Task: estimate the ML-r2SCAN result for Na4Ti2ZnIrO10 (space group C2).
Answer: r²SCAN energy gap without spin-orbit interaction 0.85 eV

Task: estimate the ML-r²SCAN+U result for Pb2CdF6 (space group P-3).
Answer: elastic modulus c44 23.9 GPa

Q: What does ML-r²SCAN with spin–orbit coupling give for Na2HfTe3 (space group P21)?
A: The VB spin-splitting coefficient α is 0.2222 eV Å.

Task: estimate the ML-r²SCAN shifted to the HSE06 gap result for TlBaF5 (space group C2/c).
Answer: direct absorption edge (α = 10 μm⁻¹) 5.66 eV